Estimates from a network trained on simulations for known or invented materials (not simulated directly):

NiHf(ScO3)2 (space group No. 148)
functional: ML-HSE06, on the structure from r²SCAN+U
electronic contribution to the dielectric constant: 4.13

Ca3Sc2O6 (space group No. 139)
functional: ML-hybrid DFT (HSE06)
electronic contribution to the dielectric constant: 3.59

Sr2LaScO5 (space group P212121)
functional: ML-r²SCAN and HSE06
electronic contribution to the dielectric constant: 3.77

K4Th2ScAs3Se8S4 (space group No. 14)
functional: ML-DFT (r2SCAN)
clamped-ion permittivity ε∞ computed with the r2SCAN functional: 5.94

Na6AcLa2Y3Te12 (space group P1)
functional: ML-r²SCAN and r²SCAN+rVV10
electronic contribution to the dielectric constant: 6.48

SrIn2C2 (space group No. 164)
functional: ML-hybrid DFT (HSE06)
electronic contribution to the dielectric constant: 9.4

CaMgAlVN4 (space group No. 7)
functional: ML-DFT (r2SCAN)
clamped-ion permittivity ε∞ computed with the r2SCAN functional: 5.49

VMg2GdO6 (space group No. 143)
functional: ML-hybrid DFT (HSE06)
electronic contribution to the dielectric constant: 4.29

Ra4SnSb4O16 (space group No. 2)
functional: ML-DFT (r2SCAN)
electronic contribution to the dielectric constant: 3.63

Cd3Mn9O16 (space group No. 166)
functional: ML-HSE06, on the structure from r²SCAN
electronic contribution to the dielectric constant: 5.02

SrCaLu2O5 (space group No. 11)
functional: ML-DFT (r2SCAN)
electronic contribution to the dielectric constant: 3.85

CdCN2 (space group No. 166)
functional: ML-DFT (r2SCAN)
electronic contribution to the dielectric constant: 4.27

ordered Ba0.8Ca0.2F2 (space group No. 62)
functional: ML-hybrid DFT (HSE06)
electronic contribution to the dielectric constant: 2.24

Cs2HfSiGe2O9 (space group R3)
functional: ML-DFT (r2SCAN)
clamped-ion permittivity ε∞ computed with the r2SCAN functional: 2.93

Rb2NaLuAs2 (space group No. 72)
functional: ML-r²SCAN and r²SCAN+rVV10
electronic contribution to the dielectric constant: 5.51

Cs2SnSe2S (space group No. 12)
functional: ML-r²SCAN and r²SCAN+rVV10
electronic contribution to the dielectric constant: 3.79

Hf3Zr3Mo11RhO48 (space group No. 8)
functional: ML-DFT (r2SCAN)
electronic contribution to the dielectric constant: 4.14

CaLaNiTaO6 (space group P21)
functional: ML-r²SCAN+U and HSE06
electronic contribution to the dielectric constant: 4.30

Ag2BaO2 (space group C2/c)
functional: ML-hybrid DFT (HSE06)
electronic contribution to the dielectric constant: 4.77

Al9O12(AsO4) (space group P3)
functional: ML-DFT (r2SCAN)
clamped-ion permittivity ε∞ computed with the r2SCAN functional: 3.01

Y2CrCoO6 (space group No. 62)
functional: ML-hybrid DFT (HSE06)
electronic contribution to the dielectric constant: 5.03

MgNbO2N (space group No. 26)
functional: ML-DFT (r2SCAN)
clamped-ion permittivity ε∞ computed with the r2SCAN functional: 5.88

Zn2VIO7 (space group No. 7)
functional: ML-HSE06, on the structure from r²SCAN
electronic contribution to the dielectric constant: 3.95

Li2NiSn3O8 (space group No. 15)
functional: ML-r²SCAN+U and HSE06
electronic contribution to the dielectric constant: 3.51

LaCrO3 (space group No. 9)
functional: ML-hybrid DFT (HSE06)
electronic contribution to the dielectric constant: 4.99

Sr3CdO4 (space group No. 221)
functional: ML-hybrid DFT (HSE06)
electronic contribution to the dielectric constant: 3.91

Sr3AlSb3 (space group No. 64)
functional: ML-r²SCAN and r²SCAN+rVV10
electronic contribution to the dielectric constant: 9.1

Mn7CrO8 (space group No. 4)
functional: ML-r²SCAN+U and HSE06
electronic contribution to the dielectric constant: 4.60

Zn3InAlO6 (space group No. 160)
functional: ML-DFT (r2SCAN)
clamped-ion permittivity ε∞ computed with the r2SCAN functional: 3.90

Mg2Mo3TiS8 (space group R-3m)
functional: ML-hybrid DFT (HSE06)
electronic contribution to the dielectric constant: 8.3

Na2Ti6O13 (space group No. 12)
functional: ML-hybrid DFT (HSE06)
electronic contribution to the dielectric constant: 4.31

Cs2GeF6 (space group No. 123)
functional: ML-DFT (r2SCAN)
clamped-ion permittivity ε∞ computed with the r2SCAN functional: 2.06